Estimates, from a fitted model

compound | ML-estimated thermal conductivity [W/m·K]
Al2Cd2S5: 1.9
Sr3YF9: 2.5
cadmium beryllium telluride Cd0.98Be0.02Te: 3.3
Cu0.6664Au0.0136Ag0.3AlTe2: 1.8
lanthanum zirconium selenide La2ZrSe5: 1.1
SbSe: 1.0
lutetium ytterbium vanadium oxide Lu0.6Yb0.4VO4: 4.8
lithium lutetium aluminum fluoride Li2LuAlF8: 3.3